## glassy silicon aluminum yttrium oxide (Si0.67Al0.18Y0.15O1.835)
ML-r2SCAN meta-GGA results
remark: a learned potential made the glass
formation energy: -3.08 eV/atom

## amorphous Sb20Si4Te76
ML-r²SCAN+D3 results
remark: a learned potential made the glass
formation energy: 0.04 eV/atom

## glassy SiYON (30 at.% Si, 8.9 at.% Y, 36.7 at.% O and 24.4 at.% N)
ML-r2SCAN meta-GGA results
remark: a learned potential made the glass
formation energy: -2.30 eV/atom

## glassy Se-Sb-Si (28 at.% Sb and 12 at.% Si, balance Se)
ML-r²SCAN+D3 results
remark: a learned potential made the glass
formation energy: -0.26 eV/atom

## amorphous As78Al13La9 oxide
ML-r2SCAN meta-GGA results
remark: a learned potential made the glass
formation energy: -2.16 eV/atom

## glassy SiTaAlON (17.8 at.% Si, 10.9 at.% Ta, 4.3 at.% Al, 63.1 at.% O and 4 at.% N)
ML-r2SCAN meta-GGA results
remark: a learned potential made the glass
formation energy: -2.80 eV/atom

## glassy Ge-As-S-Se-Al (23 at.% As, 21 at.% S, 14 at.% Se and 12 at.% Al, balance Ge)
ML-r²SCAN+D3 results
remark: a learned potential made the glass
formation energy: -0.29 eV/atom

## glassy yttrium silicon scandium oxide (Y0.66Si0.22Sc0.12O1.61)
ML-r2SCAN meta-GGA results
remark: a learned potential made the glass
formation energy: -3.47 eV/atom

## glassy SiYON (34.7 at.% Si, 3 at.% Y, 39.3 at.% O and 23.1 at.% N)
ML-r2SCAN meta-GGA results
remark: a learned potential made the glass
formation energy: -2.18 eV/atom

## glassy SiYTiON (30.1 at.% Si, 5.6 at.% Y, 1.9 at.% Ti, 42.4 at.% O and 20 at.% N)
ML-r2SCAN meta-GGA results
remark: a learned potential made the glass
formation energy: -2.38 eV/atom

## glassy S-Te-Sb-Se (33 at.% Te, 21 at.% Sb and 6 at.% Se, balance S)
ML-r²SCAN+D3 results
remark: a learned potential made the glass
formation energy: -0.04 eV/atom

## glassy Sc-Al-Si-O (cation ratio Sc:Al:Si = 79:15:6)
ML-r2SCAN meta-GGA results
remark: a learned potential made the glass
formation energy: -3.44 eV/atom

## amorphous As27Se55S18
ML-r²SCAN+D3 results
remark: a learned potential made the glass
formation energy: 0.02 eV/atom

## glassy Ge-S-Te-Si (36 at.% S, 17 at.% Te and 8 at.% Si, balance Ge)
ML-r²SCAN+D3 results
remark: a learned potential made the glass
formation energy: -0.18 eV/atom

## glassy Se-As-Si (17 at.% As and 4 at.% Si, balance Se)
ML-r²SCAN+D3 results
remark: a learned potential made the glass
formation energy: -0.01 eV/atom

## glassy Se-Ge-S-Si (42 at.% Ge, 5 at.% S and 5 at.% Si, balance Se)
ML-r²SCAN+D3 results
remark: a learned potential made the glass
formation energy: -0.16 eV/atom